crystal & method & interface energy [J m⁻²] \\
\hline
Ni$_3$B deposited on 4H-SiC (000-1) & ML-DFT (r2SCAN) & 1.48 \\
Ti$_2$In$_5$ deposited on CdZnTe$_2$ (110) & ML-DFT (r2SCAN) & 0.67 \\
ErGa$_2$ deposited on AlN (000-1) & ML-DFT (r2SCAN) & 1.71 \\
YSb on InP(001) & ML-DFT (r2SCAN) & -0.09 \\
Pt$_3$Pb deposited on CdTe (001) & ML-DFT (r2SCAN) & 0.23 \\
Sc$_2$Pt deposited on InGaP$_2$ (001) & ML-DFT (r2SCAN) & -0.77 \\
ErSb deposited on Ga$_2$AsSb (001) & ML-DFT (r2SCAN) & 0.52 \\
Ta$_2$C deposited on β-Ga$_2$O$_3$ (100) & ML-DFT (r2SCAN) & -0.19 \\
LaRh$_3$ deposited on Ga$_2$AsSb (001) & ML-DFT (r2SCAN) & -0.51 \\
IrSn deposited on 3C-SiC (110) & ML-DFT (r2SCAN) & 1.69 \\
Y$_3$Si$_5$ deposited on GaN (10-10) & ML-DFT (r2SCAN) & 0.33 \\
VP on Si(001) & ML-DFT (r2SCAN) & 1.70 \\
RuSb deposited on O-terminated diamond (100) & ML-DFT (r2SCAN) & -1.19 \\
MoN deposited on diamond (100) & ML-DFT (r2SCAN) & 0.99 \\
ZrIr$_2$ deposited on β-Ga$_2$O$_3$ (100) & ML-DFT (r2SCAN) & -0.51 \\
ZrVSi deposited on GaAs (110) & ML-DFT (r2SCAN) & 0.30 \\